Values estimated by a neural network for known or invented materials

DyNiSe3 (R-3), (0001) surface; ML-r²SCAN+rVV10 (remark: 4f levels left out); ionization potential 6.0 eV
Y2Br2Cl(511) (C2/m, monoclinic); ML-r²SCAN+rVV10; ionization potential 4.0 eV
Al2Si2Se7(001) (C2, monoclinic); ML-r2SCAN; ionization potential 6.0 eV
CuSc3O6 (C2/m), (20-1) surface; ML-r2SCAN; ionization potential 6.7 eV
Ge2BrF3(100) (P2_13, cubic); ML-r2SCAN; ionization potential 6.8 eV
NbVO4 (P2/c), (010) surface; ML-r²SCAN+U; ionization potential 5.5 eV
Rb4CdI6 (R-3c), (11-20) surface; ML-r2SCAN; ionization potential 5.5 eV
Be5TiN4(010) (Pmma, orthorhombic); ML-r2SCAN; ionization potential 3.2 eV
SrAl4S7 (Pmn21), (010) surface; ML-r2SCAN; ionization potential 5.7 eV
BiSbO3(10-14) (R-3c, rhombohedral); ML-r²SCAN+rVV10; ionization potential 4.9 eV
Li3InSb2 (P21/c), (21-1) surface; ML-r²SCAN+rVV10; ionization potential 4.1 eV
LaAl3O6(100) (Pa-3, cubic); ML-r2SCAN; ionization potential 5.5 eV
TaNb2ClO7(-121) (P-1, triclinic); ML-r2SCAN; ionization potential 7.9 eV
Hg2ZnSiTe4 (Pc), (010) surface; ML-r2SCAN; ionization potential 5.2 eV
Al2TiO5(110) (C2/c, monoclinic); ML-r2SCAN; ionization potential 7.5 eV
CaYBiTe4 (Pnma), (001) surface; ML-r²SCAN+rVV10; ionization potential 5.4 eV